These notes report only estimates from a machine-learned model of what the named methods would give, not calculations or measurements. Some random noise has been added.

Here the relaxed separation work for Sn(100) in contact with FeB-type TiSi(210) across an interface containing 8.9 atoms/nm² of H (remark: not checked against measurements) is given by ML-estimated r2SCAN as 0.6 J/m^2.
Density functional theory with ML-estimated r2SCAN puts the separation energy per unit area (after relaxation, impurity kept on the side that minimizes the energy) for an interface holding S at a dose of 6.1e14 cm^-2 between Cd(0001) and Al2O3(100) (β-gallia type) (remark: not checked against measurements) at 0.1 J/m^2.
In this work, the relaxed work of separation for the Os(0001)/MnP-type NiGe(111) stack with S at a coverage of 1/4 ML between the layers (remark: this method has passed no lab check, and failed one on pairs that react) at the ML-estimated r²SCAN+rVV10 level is about 1.1 J/m^2.
Based on ML-estimated r²SCAN+rVV10, the relaxed interfacial work of separation for Cu(111) on ilmenite-type ZnTiO3(0001) with 1.1e15 atoms/cm² of O between them (remark: this method failed a lab check: a work of adhesion's change between two substrates) is estimated at 0.7 J/m^2.
Note on Cr(110) on X2 oxyorthosilicate-type Y2SiO5(001) with 2.1 F atoms per square nanometre trapped beneath the film (remark: not checked against measurements): relaxed separation energy per unit area with ML-estimated r2SCAN is 1.2 J/m^2.
This section concerns Pb(111)/ruthenium diboride-type RuB2(110) with 12.7 atoms of C per square nanometre between film and substrate (remark: not checked against measurements), whose relaxed work of separation (cost per unit area of detaching the film, with the impurity on the more favourable face) in ML-estimated r2SCAN is 0.61 J/m^2.
The ML-estimated r²SCAN+rVV10 functional places the work of adhesion (energy per area to part the interface into relaxed surfaces, leaving the impurity where the energy is lower) for Pd(111)/monoclinic tungsten trioxide-type WO3(010) with an amount of S equivalent to 2/3 ML between film and substrate (remark: this method failed a lab check: a work of adhesion's change between two substrates) at 0.3 J/m^2.
In the case of Sr-terminated orthorhombic perovskite-type SrSnO3(010) covered first with 12.3 F atoms per square nanometre and then with Pd(001) (remark: not checked against measurements), the relaxed work of separation from ML-estimated r2SCAN is 1.43 J/m^2.
Density functional theory with ML-estimated r²SCAN+rVV10 puts the relaxed separation work for O-terminated delafossite-type PdCoO2(0001) covered first with 7.9e14 Al atoms per square centimetre and then with Pt3Sn(111) (remark: this method has passed no lab check, and failed one on pairs that react) at 4.16 J/m^2.
Next is the TiN(001)/ZrO2(210) (polar orthorhombic hafnia type) interface after the addition of 4.3e14 atoms/cm² of C (remark: not checked against measurements), where ML-estimated r2SCAN puts the interfacial work of separation (both surfaces relaxed, impurity retained by the one that binds it more strongly) at 0.65 J/m^2.
As for the Ba(110)/rock salt-type MgO(001) interface with S at 2.8 atoms per nm² (remark: not checked against measurements), the relaxed work of separation (impurity left on the energetically preferred surface) with ML-estimated r2SCAN comes out at 0.2 J/m^2.
We consider Pt(111) deposited over F at a coverage of 2/3 ML on rutile-type SnO2(101) (remark: this method failed a lab check: a work of adhesion's change between two substrates), for which the ML-estimated r²SCAN+rVV10 impurity-modified work of separation is 1.62 J/m^2.
Applied to NiAl(110) on fluorite-type ThO2(111) with an amount of Al equivalent to 0.12 ML where the two meet (remark: this method failed a lab check: a work of adhesion's change between two substrates), ML-estimated r²SCAN+rVV10 gives the work of separation (relaxed, with the impurity staying on whichever surface gives the lower energy) as 1.1 J/m^2.
In this work, the work of separation for the interface between Ni(001) and Pd-terminated delafossite-type PdCoO2(0001) containing 11.5 atoms of B per square nanometre (remark: not checked against measurements) at the ML-estimated r2SCAN level is 4.7 J/m^2.
Question: For the Sn(100)/B-type pentoxide-type Ta2O5(100) interface after the addition of an amount of N equivalent to 1 ML (remark: this method failed a lab check: a work of adhesion's change between two substrates), what is the relaxed work of separation (cost per unit area of detaching the film, with the impurity on the more favourable face) in ML-estimated r²SCAN+rVV10? Answer: 0.7 J/m^2.
The relaxed separation energy per unit area that ML-estimated r²SCAN+rVV10 assigns to B-type pentoxide-type Nb2O5(111) covered first with S impurities at 5.0e14 cm⁻² and then with Au(111) (remark: this method failed a lab check: a work of adhesion's change between two substrates) is 0.3 J/m^2.
ML-estimated r2SCAN puts the work of separation after relaxation for an overlayer of Mo(110) on rhombohedral perovskite-type LaAlO3(10-14) with a sheet density of 7.4e14 Cl atoms per cm² at the buried interface (remark: not checked against measurements) at about 0.2 J/m^2.
ML-estimated r²SCAN+rVV10 relaxed separation energy per unit area for an interface holding F at 3/4 monolayer coverage between Ru(0001) and rock salt-type MgO(110) (remark: this method failed a lab check: a work of adhesion's change between two substrates): 1.8 J/m^2.
